According to ML-hybrid DFT (HSE06), ZnRh3Ti2 (space group P-3m1) has an estimated energy band gap of 0.00 eV.
At the ML-hybrid DFT (HSE06) level, K4PHBr6O2 (space group Cmc2_1) shows an estimated energy band gap of 4.35 eV.
According to ML-hybrid DFT (HSE06), Sn8Mn8ZnAg7S32 (space group Fmm2) has an estimated energy band gap of 0.00 eV.
At the ML-GW (G0W0@r2SCAN) level, MgCu2SiSeO3 (space group Cm) shows an estimated energy band gap of 2.13 eV.
According to ML-HSEsol, GaZn24Sr7PSe31 (space group R3m) has an estimated energy band gap of 1.91 eV.
According to ML-hybrid DFT (HSE06), GaCa2AsO6 (space group P2_1/c) has an estimated energy band gap of 3.81 eV.
According to ML-hybrid DFT (HSE06), Eu2F2BrCl (space group P4mm) has an estimated energy band gap of 3.40 eV.
According to ML-hybrid DFT (HSE06), FeRh12Ir3 (space group P4/mmm) has an estimated energy band gap of 0.00 eV.